the W(110)/ML WSe2 junction was studied in ML-r2SCAN+rVV10, where its unrelaxed interfacial cleavage energy equals 1.26 J/m^2.

Within ML-r2SCAN+rVV10, monolayer PtS2 on As(01-12) is found to have an unrelaxed interfacial cleavage energy of 0.37 J/m^2.